Within ML-HSE06, K3LaNp2Te6 (C2/m, #12) is found to have a predicted E_gap of 1.68 eV.

Within ML-r2SCAN, LaGaO3 (Pnma) is found to have an ε_s of 26.3.

Within ML-HSE06, Fe2O12S3 (P2_1/c, #14) is found to have a high-frequency relative permittivity of 3.05.

Within an ML model of a dielectric-dependent hybrid+SOC, Sr0.5Ba0.5TiO3/LaGaO3, strained to KTa0.5Sb0.5O3 (001) (remark: this method failed a lab check) is found to have a valence band offset (Ba0.5Sr0.5TiO3 relative to LaGaO3) of 0.36 eV.

Within ML-HSE06+SOC, In0.875Ga0.125As0.3125P0.6875/InAs0.5P0.5 on InP(001) (remark: this method failed a lab check) is found to have a conduction band offset (InAs0.5P0.5 relative to In0.875Ga0.125As0.3125P0.6875) of -0.10 eV.

crystalline Cr3Ti on amorphous HfO2 was studied in ML-r2SCAN (remark: a learned potential made the glass; this method failed a lab check), where its effective work function of the metal on the dielectric equals 3.79 eV.

Within ML-PBEsol+SOC, Nb4NiP (P4/mcc) is found to have a bulk resistivity at room temperature of 85 micro-ohm cm.

In0.3125Ga0.6875As0.6875P0.3125/GaP, strained to InP (110) was studied in ML-HSE06+SOC (remark: this method failed a lab check), where its valence band offset (In0.3125Ga0.6875As0.6875P0.3125 relative to GaP) equals 0.10 eV.